Output of a DFT surrogate for known or invented materials (not calculations)

Crystal, Space group, Case, Theory, Remark, Result
BiZr/amorphous alumina stack, -, -, ML-DFT-r2SCAN, a learned potential made the glass, work of adhesion Wad for rigid separation 0.67 J/m²
interface of lanthanum scandate with La0.5Bi0.5ScO3 grown on PbSn0.5Ti0.5O3(001), -, -, an ML model of a dielectric-dependent hybrid + SOC, this method failed a lab check, ΔEv (LaScO3 relative to La0.5Bi0.5ScO3) -0.79 eV
Nb2Ra3O8, #166, -, ML-DFT-PBEsol, -, rigidity modulus 24.1 GPa
Ir3Ga13Ti3Sc2Ca2, #99, -, ML-DFT-r2SCAN, -, rigidity modulus 61 GPa
calcium (111)/magnesium oxide (001), -, -, ML-r2SCAN+rVV10, this method failed a lab check, W_sep 0.47 J/m²
Lu4NaRb2KO8, #187, -, ML-DFT-r2SCAN, -, rigidity modulus 53 GPa
amorphous AlYO3/1L molybdenum disulfide gate stack, -, -, ML-r2SCAN with hybrid band edges, a learned potential made the glass; this method failed a lab check, conduction band offset (AlYO3 relative to MoS2) 3.13 eV
Bi2SiO5, #15, "neutral silicon vacancy (V(Si)), Si-rich limit", ML-DFT-r2SCAN, -, defect formation energy 11.82 eV
La3Ca2N4, #12, "neutral nitrogen vacancy (V(N)), N-rich limit", ML-DFT-r2SCAN, -, defect formation energy 2.66 eV
calcium hydride chloride (001) [P4/nmm] on titanium trisulfide (001) [P21/m], -, -, ML-r2SCAN+rVV10, this method failed a lab check, W_sep 0.24 J/m²
Pd3Si, #221, "palladium vacancy hopping, path: the easiest", ML-r2SCAN on a learned potential's paths, -, barrier height for migration 0.76 eV
Zn21GeTe2O15F12, #111, -, ML-DFT-HSE06, -, high-frequency dielectric constant ε∞ 3.44
Sc2Sr2Se5, #15, phosphorus substitutional on strontium (P(Sr)), ML-DFT-HSE06, further charges may be stable, (0/-1) acceptor level above the valence band 1.35 eV
NiCuSi2, P-4m2, -, ML-DFT-r2SCAN, without LO-TO splitting, highest-frequency Γ mode without LO–TO splitting 389 cm⁻¹
SrNaSb, #62, "Sr–Na exchange defect, charge: 0", ML-DFT-r2SCAN, -, formation energy of a close antisite pair 0.95 eV
In4AsP3, P-43m, Se on P's site, ML-DFT-HSE06, further charges may be stable, (+1/0) donor level above the valence band 1.14 eV
WVYLiO6, #4, -, ML-r2SCAN+U, -, predicted bandgap 1.18 eV
amorphous Mg0.8Si0.2O1.2/1L molybdenum disulfide gate stack, -, -, ML-r2SCAN with hybrid band edges, a learned potential made the glass; this method failed a lab check, conduction band offset (Mg0.8Si0.2O1.2 relative to MoS2) 3.15 eV
Sr4Ba3O7, #71, -, ML-r2SCAN+rVV10, -, me* 0.59 m_0
amorphous B64La21Zn15 oxynitride with 24% N, -, -, ML-DFT-r2SCAN, a learned potential made the glass, static relative permittivity εr 10.9
monoclinic Cu2BeLuSeS3, "Cm, No. 8", "phosphorus replacing lutetium, growth conditions most conducive to defect formation", ML-r2SCAN with HSE06 band edges, further charges may be stable, formation energy with the Fermi level at midgap 1.68 eV
La4InP2Pt2, #63, -, ML-r2SCAN+rVV10, -, rigidity modulus 30.2 GPa
AlI3, #14, -, ML-r2SCAN+rVV10, -, valence-band hole effective mass 3.09 m_0
Zr2Mg2CeBa3Se13, #1, -, ML-r2SCAN+rVV10, -, predicted bandgap 0.10 eV